Properties predicted by machine learning for real and hypothetical materials (not calculations).

With ML-HSE06, we obtain for the (10-10) surface of Na3Sr3GaP4 (P63mc) (from the bulk band edges) a VBM depth below vacuum of 2.6 eV.
Calculations on the ZnxCd1−xSe (x = 0.375)–InP heterointerface grown on InP(001) with ML-HSE06+SOC (remark: this method failed a lab check) yield a conduction band lineup (second layer measured from the first layer) of 0.1 eV.